* AlGa [P6/mmm], (0001) surface: ML-DFT (r2SCAN) work function 4.2 eV
* ScAsTeSe2 [R3m, no. 160], (01-18) face: ML-r²SCAN+rVV10 surface energy 0.5 J/m²
* GaAs (110)/Tb2O2Te (101) interface, lattice match 2: ML-r²SCAN+rVV10 with HSE06 band edges (remark: 4f levels left out) valence offset (film less substrate) -0.8 eV
* bismuth scandium iridium oxide BiSc17Ir6O36 [P1, no. 1]: ML-DFT (r2SCAN) estimated band gap 2.3 eV
* AgZn/ZnO (0001) interface: ML-r²SCAN with HSE06 band edges (remark: this method failed a lab check) electron barrier -0.1 eV
* CuGeBAsO6 [Cc], (010) surface: ML-DFT (r2SCAN) ionization potential 6.7 eV
* Eu4V2Sb9O20 [P3, no. 143]: ML-r²SCAN+U shear modulus 19 GPa
* crystalline Ir3Os on amorphous SiO2: ML-DFT (r2SCAN) (remark: a learned potential made the glass; this method failed a lab check) effective work function 5.1 eV
* Ti2SiC [P6_3/mmc, no. 194], (21-30) face: ML-DFT (r2SCAN) work function 3.5 eV
* calcium titanium oxide CaTiO3 [Pnma, no. 62], (012) face: ML-DFT (r2SCAN) surface energy 1.2 J/m²
* Ga4Zn2Bi9 intermetallic [P-3c1, no. 165]: ML-r²SCAN+U (remark: without LO-TO splitting) top optical phonon 173 cm⁻¹
* Ba2Ga4Si3Sn [P4mm, no. 99]: ML-DFT (r2SCAN) estimated band gap 0.0 eV
* a-Si0.55Al0.32Sc0.13O1.08N0.46: ML-DFT (r2SCAN) (remark: a learned potential made the glass) estimated gap with tail states 3.2 eV
* magnesium indium aluminum telluride Mg5InAl9Te20 [Cmm2, no. 35], (001) face, from the bulk band edges: ML-hybrid DFT (HSE06) ionization potential 6.1 eV
* Tl3InCu2SbAsS8 [Cc, no. 9]: ML-r²SCAN+rVV10 mean electron mass 0.5 electron masses
* Sc2B5Pt5 [Pmm2, no. 25]: ML-DFT (r2SCAN) estimated band gap 0.0 eV
* KSrBiO3 [C2/m]: ML-r²SCAN+rVV10 estimated band gap 2.8 eV
* palladium sulfide Pd2S [I-42d, no. 122]: ML-DFT (r2SCAN) resistivity at 300 K 65 μΩ cm
* Pt (001) on ZrO2-terminated cubic perovskite-type BaZrO3 (001): ML-r²SCAN+rVV10 with HSE06 band edges electron barrier 2.4 eV
* gallium nitride GaN [F-43m, no. 216], hydrogen interstitial, in the growth that favours it most: ML-r²SCAN with HSE06 band edges (remark: further charges may be stable) formation energy with Fermi level in mid gap 1.7 eV
* PbPt2Se6 [P2/c]: ML-DFT (r2SCAN) shear modulus 19 GPa
* TiH2 (112) on top of LaCd (100): ML-r²SCAN+rVV10 (remark: this method failed a lab check) work of separation 2.1 J/m²
* cesium rubidium fluoride Cs4RbF5 [Fdd2, no. 43]: ML-DFT (r2SCAN) mean electron mass 0.5 electron masses
* magnesium manganese telluride Mg4MnTe5 [R3m, no. 160]: ML-r²SCAN+rVV10 estimated band gap 2.5 eV
* Na3ZnCdSbO6 [Fmm2, no. 42]: ML-r²SCAN and HSE06 static permittivity 11
* Ca2OTe [Cmcm, no. 63], antimony interstitial, in the growth that favours it most: ML-r²SCAN with HSE06 band edges (remark: further charges may be stable) formation energy with Fermi level in mid gap 3.7 eV
* a-Te74Sn15Ge6Cr5: ML-r²SCAN with HSE06's shift (remark: a learned potential made the glass; this method failed a lab check) estimated Tauc gap 0.4 eV
* Ag2HgGeS4 [I-4], at 300 K: ML-DFT (r2SCAN) isotopically pure lattice thermal conductivity 0.31 W/(m K)
* Fm-3m Cs2ZrCl6(111) on Fm-3m LiF(100): ML-r²SCAN+rVV10 (remark: this method failed a lab check) work of separation 0.2 J/m²
* largely disordered Ni3Sr in contact with a-ZrO2: ML-DFT (r2SCAN) (remark: a learned potential made the glass; this method failed a lab check) effective work function 3.6 eV
* InN/In0.1875Al0.5Ga0.3125N heterojunction, pseudomorphic on Al0.25Ga0.75N(0001): ML-HSE06 + SOC (remark: this method failed a lab check) electron barrier from the first layer into the second 1.4 eV
* CsY2AsTe2 [P-3m1, no. 164], arsenic self-interstitial: ML-hybrid DFT (HSE06) (remark: further charges may be stable) transition level above valence band (+1/0) 0.4 eV